Values estimated by a neural network for real and hypothetical materials

As2Te3 (001) [C2/m]/BaWO4 (001) [I4_1/a] by ML-r2SCAN+rVV10 with HSE06 band edges -> ΔEv (As2Te3 relative to BaWO4) 3.3 eV
YCuO2 (10-10) [P6_3/mmc]/LaN (100) [Fm-3m] by ML-r2SCAN+rVV10 with HSE06 band edges -> ΔEv (YCuO2 relative to LaN) -1.5 eV
SiS2 (100) [Ibam]/KTbS2 (0001) [R-3m] by ML-r2SCAN+rVV10 with HSE06 band edges (remark: 4f levels left out) -> ΔEv (SiS2 relative to KTbS2) -3.4 eV
GdGaO3 (001) [Pnma]/MoTe2 (0001) [P6_3/mmc] by ML-r2SCAN+rVV10 with HSE06 band edges (remark: 4f levels left out) -> ΔEv (GdGaO3 relative to MoTe2) -2.1 eV
Pca21 PtGeSe(010) on Pm-3m SrZrO3(100) by ML-r2SCAN+rVV10 with HSE06 band edges -> ΔEv (PtGeSe relative to SrZrO3) 0.5 eV
ZnF2 (100) [P4_2/mnm]/MgCl2 (0001) [P-3m1] by ML-r2SCAN+rVV10 with HSE06 band edges -> ΔEv (ZnF2 relative to MgCl2) -1.3 eV
Fm-3m MgO(100) on R-3m Bi2Se3(0001) by ML-r2SCAN+rVV10 with HSE06 band edges -> ΔEv (MgO relative to Bi2Se3) -0.6 eV
R-3m CuCrO2(01-12) on P-4m2 Ga2AsP(100) [zincblende (110)] by ML-r2SCAN+rVV10 with HSE06 band edges -> ΔEv (CuCrO2 relative to Ga2AsP) -0.9 eV
HfS2 (0001) [P-3m1]/ErVO4 (110) [C2/c], lattice match 3 by ML-r2SCAN+rVV10 with HSE06 band edges (remark: 4f levels left out) -> ΔEv (HfS2 relative to ErVO4) 0.0 eV
Fm-3m MgO(100) on Fm-3m BaF2(111), fit 2 by ML-r2SCAN+rVV10 with HSE06 band edges -> ΔEv (MgO relative to BaF2) 3.4 eV
ZnS (10-10) [P6_3mc] [4H polytype]/Ba2NF (10-14) [R-3m] by ML-r2SCAN+rVV10 with HSE06 band edges -> ΔEv (ZnS relative to Ba2NF) -1.4 eV
Ba2BiSbO6 (10-11) [R-3]/SrNiF6 (10-10) [R-3m] by ML-r2SCAN+rVV10 with HSE06 band edges -> ΔEv (Ba2BiSbO6 relative to SrNiF6) 3.1 eV
R-3m TlErS2(0001) on P3221 SiO2(10-10) by ML-r2SCAN+rVV10 with HSE06 band edges (remark: 4f levels left out) -> ΔEv (TlErS2 relative to SiO2) 4.5 eV
NaCl (110) [Fm-3m]/SnSb2Te4 (0001) [R-3m] by ML-r2SCAN+rVV10 with HSE06 band edges -> ΔEv (NaCl relative to SnSb2Te4) -2.9 eV
AlN (10-10) [P6_3mc]/Bi2SiO5 (100) [Cmc2_1] by ML-r2SCAN+rVV10 with HSE06 band edges -> ΔEv (AlN relative to Bi2SiO5) 0.4 eV
Ag2BaSnSe4 (010) [I222]/Pd3P2S8 (0001) [P-3m1] by ML-r2SCAN+rVV10 with HSE06 band edges -> ΔEv (Ag2BaSnSe4 relative to Pd3P2S8) 2.0 eV
BaF2 (111) [Fm-3m]/TlBiTe2 (10-14) [R-3m] by ML-r2SCAN+rVV10 with HSE06 band edges -> ΔEv (BaF2 relative to TlBiTe2) -4.9 eV
CuI (110) [F-43m]/Rb2PtCl6 (110) [Fm-3m] by ML-r2SCAN+rVV10 with HSE06 band edges -> ΔEv (CuI relative to Rb2PtCl6) 2.1 eV
Fm-3m BaO(100) on Pnma SnSe(100) by ML-r2SCAN+rVV10 with HSE06 band edges -> ΔEv (BaO relative to SnSe) -1.3 eV
Ba3P4 (110) [Fdd2]/ZrGeTe4 (010) [Cmc2_1] by ML-r2SCAN+rVV10 with HSE06 band edges -> ΔEv (Ba3P4 relative to ZrGeTe4) -0.1 eV
MgO (100) [Fm-3m]/Cu2ZnSnS4 (001) [I-4] by ML-r2SCAN+rVV10 with HSE06 band edges -> ΔEv (MgO relative to Cu2ZnSnS4) -2.1 eV
LiNbO2 (0001) [P6_3/mmc]/LaOF (100) [P4/nmm], lattice match 2 by ML-r2SCAN+rVV10 with HSE06 band edges -> ΔEv (LiNbO2 relative to LaOF) 3.4 eV
Si3Ge (110) [P-4m2] [diamond structure (100)]/Ba3W2O9 (11-20) [R-3c] by ML-r2SCAN+rVV10 with HSE06 band edges -> ΔEv (Si3Ge relative to Ba3W2O9) 3.4 eV
KBr (100) [Fm-3m]/SrZrO3 (001) [Pnma] by ML-r2SCAN+rVV10 with HSE06 band edges -> ΔEv (KBr relative to SrZrO3) -0.4 eV
NiF2 (110) [P4_2/mnm]/Ba2SnO4 (001) [I4/mmm] by ML-r2SCAN+rVV10 with HSE06 band edges -> ΔEv (NiF2 relative to Ba2SnO4) -2.4 eV
RbMnF3 (100) [Pm-3m]/MgGeO3 (110) [C2/c] by ML-r2SCAN+rVV10 with HSE06 band edges -> ΔEv (RbMnF3 relative to MgGeO3) 0.9 eV
BeO (10-10) [P6_3mc]/AlAs (110) [F-43m] by ML-r2SCAN+rVV10 with HSE06 band edges -> ΔEv (BeO relative to AlAs) -3.9 eV
P-3m1 Ac2O3(0001) on F-43m GaN(110) by ML-r2SCAN+rVV10 with HSE06 band edges -> ΔEv (Ac2O3 relative to GaN) -0.9 eV
C2/m Ga4GeO8(001) on P213 ZrOS(100) by ML-r2SCAN+rVV10 with HSE06 band edges -> ΔEv (Ga4GeO8 relative to ZrOS) -1.9 eV
Immm LiC(101) on P63mc ZnO(11-20) by ML-r2SCAN+rVV10 with HSE06 band edges -> ΔEv (LiC relative to ZnO) -0.6 eV
Li2S (111) [Fm-3m]/ZnP2 (001) [P4_32_12], lattice match 2 by ML-r2SCAN+rVV10 with HSE06 band edges -> ΔEv (Li2S relative to ZnP2) -1.3 eV
CaCN2 (01-12) [R-3m]/SrN2O6 (100) [Pa-3] by ML-r2SCAN+rVV10 with HSE06 band edges -> ΔEv (CaCN2 relative to SrN2O6) 3.4 eV